Estimated by a model fitted to DFT

Cmcm TiSi2(021) on Pm-3m SrHg(110) / estimated r2SCAN+rVV10 / work of separation W_sep 1.8 J m⁻²
interface between Pt(111) and Ti5Si3(10−10) / estimated r2SCAN+rVV10 (remark: this method has passed no lab check, and failed one on pairs that react) / work of separation W_sep 5.3 J m⁻²
Fm-3m GdSb(100) on Pnma ThS2(100) / estimated r2SCAN+rVV10 (remark: this method failed a lab check: work of separation) / work of separation W_sep 1.3 J m⁻²
ZrAl3(001)/PdP2O6(010) stack / estimated r2SCAN+rVV10 (remark: this method failed a lab check: work of separation) / work of separation W_sep 1.5 J m⁻²
interface between Pd(111) and Mo-terminated Mo3Si(001) / estimated r2SCAN+rVV10 (remark: this method has passed no lab check, and failed one on pairs that react) / work of separation W_sep 4.2 J m⁻²
Ta2Se(001)/In(101) stack / estimated r2SCAN+rVV10 / work of separation W_sep 0.5 J m⁻²
Ta(111)/InP(111)B stack / estimated r2SCAN+rVV10 (remark: this method failed a lab check: work of separation) / work of separation W_sep 3.8 J m⁻²
Ir3Ge7(100)/CuSe2(101) stack / estimated r2SCAN+rVV10 / work of separation W_sep 1.3 J m⁻²
interface between Cu3Au(111) and B-terminated Mo2B(001) / estimated r2SCAN+rVV10 (remark: this method has passed no lab check, and failed one on pairs that react) / work of separation W_sep 3.2 J m⁻²
BiTi8O7(010)/Sn(110) stack / estimated r2SCAN+rVV10 / work of separation W_sep 1.3 J m⁻²
BaAu2O4(101)/MgV2O6(001) stack / estimated r2SCAN+rVV10 / work of separation W_sep 1.3 J m⁻²
Pbcn Mo2C(010) on Fm-3m Rh(111) / estimated r2SCAN+rVV10 / work of separation W_sep 5.1 J m⁻²